Machine-learning estimates, not calculations

formula, theory, remark, work of separation [J/m²]
C2/m Ni₃Sn₄(201̄) grown on P3̄m1 La₂O₃(0001), ML-r2SCAN+rVV10, this method failed a lab check: work of separation, 0.9
F4̄3m CdTe(110) grown on Cmce KO(110), ML-r2SCAN+rVV10, -, 0.83
Fd3̄m ZrMo₂(111) grown on P6₄22 TaSi₂(0001), ML-r2SCAN+rVV10, -, 5.18
Fm3̄m Ir₂P(111) grown on Pnma PbCl₂(101), ML-r2SCAN+rVV10, this method failed a lab check: work of separation, 0.78
Fm3̄m Cu(100) grown on I4/mcm CoSn₂(110), ML-r2SCAN+rVV10, -, 2.23
Im3̄m Nb(110) grown on P6₃/mmc CuS(0001), ML-r2SCAN+rVV10, -, 4.22
Fm3̄m TiN(100) grown on P4/mmm Sr₂Nb₅O₉(001), ML-r2SCAN+rVV10, -, 2.35
Fm3̄m Co₂MnGe(100) grown on Pa3̄ PdAs₂(100), ML-r2SCAN+rVV10, -, 3.01
P6/mmm ScB₂(101̄1) grown on P6₂22 NbSi₂(101̄0), ML-r2SCAN+rVV10, -, 2.83
Pnma MoO₃(100) grown on I4/mcm SrS₂(001), ML-r2SCAN+rVV10, -, 0.53
Si-terminated Mo₅Si₃(110) with a Cu(111) overlayer, ML-r2SCAN+rVV10, "this method has passed no lab check, and failed one on pairs that react", 3.12
P-62m TaN(10-11) on P21/m NbSe3(001), ML-r2SCAN+rVV10, -, 1.33
P4/mmm FeNi(101) grown on Im3̄m Cs(111), ML-r2SCAN+rVV10, -, 0.83
Fm3̄m Au(111) grown on C2/c Ta₆S(101̄), ML-r2SCAN+rVV10, -, 3.37
Fm-3m Cu(100) on I4/mcm Pt3Ge(211), ML-r2SCAN+rVV10, -, 3.36
P-62m Pd2Si(11-21) on Fm-3m Rb2Se(111), ML-r2SCAN+rVV10, this method failed a lab check: work of separation, 0.53
Pm3̄m K₃OI(100) grown on Fm3̄m PbF₂(111), ML-r2SCAN+rVV10, -, 1.06
P6₃/mmc Ta₃AlC₂(0001) grown on F4̄3m GaAs(111)B, ML-r2SCAN+rVV10, this method failed a lab check: work of separation, 3.53
Pm-3m YbIn(110) on Fm-3m TiC(100), ML-r2SCAN+rVV10, -, 2.2
P4₂/mnm TaO₂(110) grown on Pm3̄m ZrRu(100), ML-r2SCAN+rVV10, -, 2.89
Fm3̄m Pb(100) grown on P2/c MgWO₄(110), ML-r2SCAN+rVV10, this method failed a lab check: work of separation, 0.39
Fdd2 PdF₄(110) grown on P6₃/mmc MoSe₂(0001), ML-r2SCAN+rVV10, -, 0.61
R3̄m B₁₃C₂(0001) grown on P6₃/mmc MoTe₂(0001), ML-r2SCAN+rVV10, this method failed a lab check: work of separation, 1.06
Fm3̄m Cu(100) grown on Fm3̄m SrSe(100), ML-r2SCAN+rVV10, this method failed a lab check: work of separation, 0.91
R3̄c LaCuO₃(112̄0) grown on Cmcm TaB(010), ML-r2SCAN+rVV10, -, 5.89
Pm3̄m TmAu(110) grown on Fm3̄m Au(111), ML-r2SCAN+rVV10, -, 2.79
P6₃/mmc Ti(101̄1) grown on Pm3̄m TaIr₃(110), ML-r2SCAN+rVV10, -, 6.28
R3̄c Ni₃C(101̄4) grown on P6₃/mmc TiSe(101̄0), ML-r2SCAN+rVV10, -, 2.49
Pm3̄m TbHg(111) grown on P6₃/mmc Pt₂Si₃(0001), ML-r2SCAN+rVV10, -, 2.94
Fm-3m TaC(100) on Fm-3m NaCl(110), ML-r2SCAN+rVV10, this method failed a lab check: work of separation, 0.48
Cmcm Pd3Te2(010) on Pm-3m ZrIr3(100), ML-r2SCAN+rVV10, -, 3.43
Pm3̄m FeRh(100) grown on I4₁/amd Sn(100), ML-r2SCAN+rVV10, -, 2.96